These notes report only estimates from a machine-learned model of what the named methods would give, not calculations or measurements. Some random noise has been added.

The interface segregation energy (lowest-energy interface site minus semiconductor bulk site) for Al at an interstitial site placed at the Pt2Si-on-SiGe(001) interface (remark: an idealized interface), according to ML-predicted DFT-r2SCAN, is -2.10 eV.
We consider a single C interstitial at the interface of TaB on Si(110) (remark: an idealized interface), for which the ML-predicted DFT-r2SCAN interface segregation energy (lowest-energy interface site minus semiconductor bulk site) is about -2.0 eV.
The ML-predicted DFT-r2SCAN result for the segregation energy of an interface between Ru2Si (Co2Si type) and SiGe(110) containing C on the Si sublattice (remark: an idealized interface) is about 0.6 eV.
As for N at an interstitial site at an interface site in the ZrNi2Si2/Si(001) stack (remark: an idealized interface), the dopant segregation energy (best interface site relative to the semiconductor interior, negative if the interface is preferred) with ML-predicted DFT-r2SCAN comes out at about -2.38 eV.
Next is the Sn-on-Si substitution at the interface that Si(001) forms with TaGe2 (remark: an idealized interface), where ML-predicted DFT-r2SCAN puts the interfacial segregation energy at -0.73 eV.
